Estimates from a network trained on simulations for real and hypothetical materials (not first-principles results)

We ran ML-r2SCAN+U on B3TiO6 in Cmc21 (at 300 K) and found that its frequency at which the normalised accumulated lattice thermal conductivity reaches 90% is 295 cm^-1. We ran ML-r²SCAN on AlSiO3 in P-31m (at 300 K) and found that its frequency at which the normalised accumulated lattice thermal conductivity reaches 90% is 290 cm^-1. When In2TeS2 in C2/m (at 300 K) is calculated with ML-r2SCAN+rVV10, the frequency at which the normalised accumulated lattice thermal conductivity reaches 90% is 103 cm^-1. We ran ML-r²SCAN on La2Mn2O3Se2 in I4/mmm (at 300 K) and found that its frequency at which the normalised accumulated lattice thermal conductivity reaches 90% is 370 cm^-1. We ran ML-r²SCAN on MgGeN2 in Pna21 (at 300 K) and found that its frequency at which the normalised accumulated lattice thermal conductivity reaches 90% is 199 cm^-1. We ran ML-r²SCAN on RaAlCl5 in Pna21 (at 300 K) and found that its frequency at which the normalised accumulated lattice thermal conductivity reaches 90% is 115 cm^-1. When Ba12V4O19 in C2/m (at 300 K) is calculated with ML-r2SCAN+U, the frequency at which the normalised accumulated lattice thermal conductivity reaches 90% is 189 cm^-1. When YScN2 in R-3m (at 300 K) is calculated with ML-r²SCAN, the frequency at which the normalised accumulated lattice thermal conductivity reaches 90% is 318 cm^-1.